Estimated by a model fitted to DFT

estimated r2SCAN+rVV10 predicts that R-3m Bi(0001) deposited on Fd-3m TiW(100) [bcc (100)] has an ideal work of separation of 2.13 J m-2. estimated r2SCAN+rVV10 predicts that Pm-3m TiRu(110) on Pnnm PtGe2(110) has an ideal work of separation of 3.46 J m-2. estimated r2SCAN+rVV10 gives I4/m Zr₅Te₄(100) deposited on F-43m CdTe(110) (remark: this method failed a lab check: work of separation) an ideal work of separation of 0.33 J m-2. estimated r2SCAN+rVV10 gives Pnma FeB(210) deposited on Im-3m Na(100) an ideal work of separation of 1.23 J m-2. estimated r2SCAN+rVV10 predicts that Fd-3m LaRh₂(111) deposited on Fm-3m ZrB₁₂(111) has an ideal work of separation of 4.6 J m-2. estimated r2SCAN+rVV10 gives P6/mmm NbB2(10-11) on P63mc ZnO(10-10) (remark: this method failed a lab check: work of separation) an ideal work of separation of 1.53 J m-2. estimated r2SCAN+rVV10 gives P-3m1 TiSe2(0001) on F-43m ZrCoBi(100) (remark: this method failed a lab check: work of separation) an ideal work of separation of 1.4 J m-2. estimated r2SCAN+rVV10 gives P4₂/mnm MoO₂(001) deposited on I4/mcm Fe₂B(001) an ideal work of separation of 2.99 J m-2.